Surrogate-model predictions

* 2H-AlN, P_{N}–Sn_{Al} complex: ML-estimated HSE06 E_bind (neutral pair from neutral constituents, positive = bound) 0.61 eV
* HfZrO4 (Pc), Mn on Hf's site next to P on O's site, an ordered alloy: estimated HSE06 E_bind ((Mn_{Hf}–P_{O})[+6] from Mn_{Hf}[+1] + P_{O}[+5], positive = bound) 2.5 eV
* 4H-SiC, Zn–vacancy pair moving on the C sublattice, 1- charge state: ML-predicted HSE06 migration barrier 4.37 eV
* orthorhombic HfO2 (Pca21), Sc_{Hf}–F_{i} complex: ML-predicted HSE06 E_bind (neutral pair from neutral constituents, positive = bound) 0.97 eV
* α-GaN, Ge_{Ga}–W_{Ga} complex: ML-HSE06 E_bind ((Ge_{Ga}–W_{Ga})[0] from Ge_{Ga}[+1] + W_{Ga}[0] + e⁻, positive = bound) 0.05 eV
* beta-Ga2O3 (C2/m), Mo on Ga's site next to Mo on Ga's site: ML-predicted HSE06 E_bind ((Mo_{Ga}–Mo_{Ga})[+2] from Mo_{Ga}[+1] + Mo_{Ga}[+1], positive = bound) -0.3 eV
* α-Al2O3 (R-3c), vacancy of Al next to interstitial C: ML-estimated HSE06 E_bind (Fermi energy at the conduction band edge, positive = bound) -1.26 eV
* diamond cubic Si, Be_{i}–N_{i} complex: surrogate HSE06 (remark: shallow levels aren't counted) (-1/+1) charge transition level above the VBM 1.03 eV
* zinc-blende GaAs, diffusion of interstitial C, 2- charge state: ML-HSE06 migration barrier 1.12 eV
* β-Si3N4, Mn_{Si}–Si_{N} complex: ML-estimated HSE06 (remark: shallow levels aren't counted) (+1/+2) charge transition level above the VBM 1.11 eV
* diamond-cubic Ge, In_{Ge}–Cl_{i} complex: ML-predicted HSE06 E_bind (Fermi energy at the valence band edge, positive = bound) 0.59 eV